- CsRbCa$_{2}$P$_{2}$ (space group No. 99): ML-r²SCAN+rVV10 average electron effective mass 0.36 m_e
- K$_{2}$SO$_{4}$ (space group No. 2): ML-r2SCAN meta-GGA average electron effective mass 0.55 m_e
- WOSeF$_{7}$ (space group No. 2): ML-r²SCAN+U+rVV10 average electron effective mass 19.0 m_e
- PmScSiO5 (space group C2/c): ML-r²SCAN+rVV10 average electron effective mass 1.73 m_e